Surrogate-model predictions:

ML-r2SCAN+rVV10 run on Ir(001) on TiC(001) (rock salt structure) (remark: this method failed a lab check) finished: work of adhesion (lesser of the work of separation and twice the metal surface energy) = 4.02 J/m²
ML-r2SCAN+rVV10 run on Cd(0001) on a MoB2(01−12) substrate (remark: this method failed a lab check) finished: work of adhesion (lesser of the work of separation and twice the metal surface energy) = 0.92 J/m²
ML-r2SCAN+rVV10 run on Ta(110) on a CaWO4(001) substrate (remark: this method failed a lab check) finished: work of adhesion (lesser of the work of separation and twice the metal surface energy) = 1.73 J/m²
ML-r2SCAN+rVV10 run on Ga(010) on Al2O3(11−20) (corundum structure) (remark: this method failed a lab check) finished: work of adhesion (lesser of the work of separation and twice the metal surface energy) = 0.94 J/m²
ML-r2SCAN+rVV10 run on AgMg(110) on an α-cristobalite-structured SiO2(101) substrate (remark: this method failed a lab check) finished: work of adhesion (lesser of the work of separation and twice the metal surface energy) = 0.304 J/m²
ML-r2SCAN+rVV10 run on Pb(001) on an Al-ended Ti3AlC2(0001) substrate (remark: this method failed a lab check) finished: work of adhesion (lesser of the work of separation and twice the metal surface energy) = 0.92 J/m²
ML-r2SCAN+rVV10 run on RuAl(110) on a PtSi(111) substrate (remark: this method failed a lab check) finished: work of adhesion (lesser of the work of separation and twice the metal surface energy) = 3.41 J/m²
ML-r2SCAN+rVV10 run on W(110) on a Li-ended LiAlO2(101) substrate (remark: this method failed a lab check) finished: work of adhesion (lesser of the work of separation and twice the metal surface energy) = 1.08 J/m²
ML-r2SCAN+rVV10 run on CuAu(101) on a BaWO4(101) substrate (remark: this method failed a lab check) finished: work of adhesion (lesser of the work of separation and twice the metal surface energy) = 0.50 J/m²
ML-r2SCAN+rVV10 run on Ag(001) on a HfSi2(101) substrate (remark: this method failed a lab check) finished: work of adhesion (lesser of the work of separation and twice the metal surface energy) = 2.10 J/m²
ML-r2SCAN+rVV10 run on Al3Sc(111) on a bixbyite-structured In2O3(110) substrate (remark: this method failed a lab check) finished: work of adhesion (lesser of the work of separation and twice the metal surface energy) = 2.03 J/m²
ML-r2SCAN+rVV10 run on Ag(111) on a SrSnO3(001) substrate (remark: this method failed a lab check) finished: work of adhesion (lesser of the work of separation and twice the metal surface energy) = 1.02 J/m²
ML-r2SCAN+rVV10 run on Sb(0001) on a PtSi(011) substrate (remark: this method failed a lab check) finished: work of adhesion (lesser of the work of separation and twice the metal surface energy) = 0.60 J/m²
ML-r2SCAN+rVV10 run on Be(0001) on a bixbyite-structured In2O3(110) substrate (remark: this method failed a lab check) finished: work of adhesion (lesser of the work of separation and twice the metal surface energy) = 1.89 J/m²
ML-r2SCAN+rVV10 run on Cu3Au(111) on a ThO2(110) substrate (remark: this method failed a lab check) finished: work of adhesion (lesser of the work of separation and twice the metal surface energy) = 0.94 J/m²
ML-r2SCAN+rVV10 run on AgMg(110) on YTaO4(010) (M′-fergusonite structure) (remark: this method failed a lab check) finished: work of adhesion (lesser of the work of separation and twice the metal surface energy) = 0.71 J/m²
ML-r2SCAN+rVV10 run on Ga(010) on TiSi2(001) (C54 structure) (remark: this method failed a lab check) finished: work of adhesion (lesser of the work of separation and twice the metal surface energy) = 2.14 J/m²
ML-r2SCAN+rVV10 run on Sb(0001) on a Sb2O3(100) substrate (remark: this method failed a lab check) finished: work of adhesion (lesser of the work of separation and twice the metal surface energy) = 0.227 J/m²
ML-r2SCAN+rVV10 run on Mg(0001) on a CaO(110) substrate (remark: this method failed a lab check) finished: work of adhesion (lesser of the work of separation and twice the metal surface energy) = 1.21 J/m²
ML-r2SCAN+rVV10 run on Os(0001) on a PdSi(111) substrate (remark: this method failed a lab check) finished: work of adhesion (lesser of the work of separation and twice the metal surface energy) = 3.70 J/m²
ML-r2SCAN+rVV10 run on Rh(111) on a NiGe(011) substrate (remark: this method failed a lab check) finished: work of adhesion (lesser of the work of separation and twice the metal surface energy) = 3.33 J/m²
ML-r2SCAN+rVV10 run on Pb(001) on a ZnF2(110) substrate (remark: this method failed a lab check) finished: work of adhesion (lesser of the work of separation and twice the metal surface energy) = 0.414 J/m²
ML-r2SCAN+rVV10 run on Bi(0001) on a Ti-ended Ti5Si3(10−11) substrate (remark: this method failed a lab check) finished: work of adhesion (lesser of the work of separation and twice the metal surface energy) = 0.62 J/m²
ML-r2SCAN+rVV10 run on Nb(110) on a KTaO3(110) substrate (remark: this method failed a lab check) finished: work of adhesion (lesser of the work of separation and twice the metal surface energy) = 1.87 J/m²
ML-r2SCAN+rVV10 run on Fe(110) on a BeAl2O4(100) substrate (remark: this method failed a lab check) finished: work of adhesion (lesser of the work of separation and twice the metal surface energy) = 1.94 J/m²
ML-r2SCAN+rVV10 run on TiN(001) on AlPO4(10−12) (berlinite structure) (remark: this method failed a lab check) finished: work of adhesion (lesser of the work of separation and twice the metal surface energy) = 0.57 J/m²
ML-r2SCAN+rVV10 run on Os(0001) on a Sr-ended SrVO3(001) substrate (remark: this method failed a lab check) finished: work of adhesion (lesser of the work of separation and twice the metal surface energy) = 1.19 J/m²
ML-r2SCAN+rVV10 run on Cd(0001) on a Si-ended RuSi(111) substrate (remark: this method failed a lab check) finished: work of adhesion (lesser of the work of separation and twice the metal surface energy) = 0.91 J/m²
ML-r2SCAN+rVV10 run on AgMg(110) on GeO2(110) (rutile structure) (remark: this method failed a lab check) finished: work of adhesion (lesser of the work of separation and twice the metal surface energy) = 1.70 J/m²
ML-r2SCAN+rVV10 run on CuAu(101) on MgB-ended MgB2(10−14) (aluminium diboride structure) (remark: this method failed a lab check) finished: work of adhesion (lesser of the work of separation and twice the metal surface energy) = 2.43 J/m²
ML-r2SCAN+rVV10 run on Rh(111) on a Mo2C(110) substrate (remark: this method failed a lab check) finished: work of adhesion (lesser of the work of separation and twice the metal surface energy) = 4.63 J/m²
ML-r2SCAN+rVV10 run on RuAl(110) on a Ta2C(01−11) substrate (remark: this method failed a lab check) finished: work of adhesion (lesser of the work of separation and twice the metal surface energy) = 4.34 J/m²